Estimates, from a fitted model

# ML-estimated hardness [GPa]; ML-estimated formation enthalpy per atom [eV/at.]; ML-estimated average atomic volume [Å³]
DyCoGe 5.9 -0.71 17.59
PRu₃ 9 -0.32 13.28
VGeSe 4.0 -0.56 17.23
CoSbNi 4.2 -0.17 14.38
TiNi₂ 7.0 -0.37 12.41
Rb₂.₇Cs₀.₃As 0.60 -0.44 40.3
HoVB₄ 21 -0.76 9.92
HfTaZr 3.0 -0.07 21.2
Zr₂.₈₉Ti₂.₁₁Sn₃ 6.3 -0.65 20.9
NdCu₂Ge₂ 3.0 -0.57 17.33
C0.97Y0.03S1.926 (Fm-3m) 1.2 0.15 26.6
LiNbSe₃ 2.0 -1.00 21.4
BIr₂Pt₄Ti₂ 7.5 -0.77 13.86
Ti₃Sn 6.1 -0.38 17.93
Nd₀.₄Y₂.₆SbO₇ 10 -3.32 13.25
Ga₃Si 3.5 -0.05 19.16
Tl4EuSe3 0.9 -0.80 29.3
Ga₀.₇₈₇₂Ge₀.₀₃₂₈Ta₀.₁Al₁.₀₈ 4.1 -0.11 17.26
GdMn₃B 7.7 -0.29 14.15
SmFe₄.₈₈Ga₇.₁₂ 6.5 -0.31 14.92
As₀.₁Pt₀.₉ 1.8 -0.04 15.13
BiGa₃O₆ (#12) 7.0 -1.93 12.38
NdTiAu 3.2 -0.53 22.2
Zr₀.₅Hf₀.₅C 25 -1.09 12.88